Estimated by a model fitted to DFT

cubic ScAl3 (100)/orthorhombic Y3Ge5 (011) stack | ML-predicted r2SCAN+rVV10 | interfacial work of separation 2.2 J m-2
cubic PbTiO3 (110)/SiO2 (100) [P4_12_12] stack | ML-predicted r2SCAN+rVV10 | interfacial work of separation 2.8 J m-2
trigonal ZrS2 (0001)/orthorhombic Rb2S3 (110) stack | ML-predicted r2SCAN+rVV10 | interfacial work of separation 0.3 J m-2
cubic NbC (100)/emplectite BiCuS2 (001) stack | ML-predicted r2SCAN+rVV10 (remark: this method failed a lab check: work of separation) | interfacial work of separation 1.2 J m-2